Q: What does ML-r2SCAN+rVV10 give for IrSb₃S₆ in No. 11 (temperature: 300)?
A: The lattice contribution to the thermal conductivity at room temperature (directional average, single isotope per element, r2SCAN + BTE) is 2.05 W m⁻¹ K⁻¹.

Q: What does ML-r2SCAN+rVV10 give for ordered MgSe₀.₅S₀.₅ in No. 123 (temperature: 300)?
A: The lattice contribution to the thermal conductivity at room temperature (directional average, single isotope per element, r2SCAN + BTE) is 9.0 W m⁻¹ K⁻¹.

Task: estimate the ML-r2SCAN+rVV10 result for Ba₃Se₂O in No. 9.
Answer: lattice contribution to the thermal conductivity at room temperature (directional average, single isotope per element, r2SCAN + BTE) 1.07 W m⁻¹ K⁻¹

Q: What does ML-r2SCAN+rVV10 give for K₂S in No. 225 (at 300 K)?
A: The isotope-pure lattice thermal conductivity (LTC) is 4.7 W m⁻¹ K⁻¹.